crystal, space group, method, me* [m0]
BaLuSi4N7, P63mc, ML-r2SCAN, 0.5
weberite-type Pr3NbO7, -, ML-r2SCAN, 2.0